Machine-learning estimates, not calculations

| Compound | Method | Remark | Work of separation per unit area [J m⁻²] |
|---|---|---|---|
| film of In(001) on Ta(110) | ML-r²SCAN+rVV10 | - | 2.64 |
| film of TiH<sub>2</sub>(101) on YGa<sub>2</sub>(0001) | ML-r²SCAN+rVV10 | - | 1.97 |
| film of NbIr(101) on ScTe(10-10) | ML-r²SCAN+rVV10 | - | 1.71 |
| film of ZrN(100) on TlCl(110) | ML-r²SCAN+rVV10 | this method failed a lab check: work of separation | 0.99 |